Output of a DFT surrogate.

At the ML-r²SCAN+rVV10 level, Cr2MgSe4 (space group Fd-3m, #227) shows a bulk modulus of 74 GPa.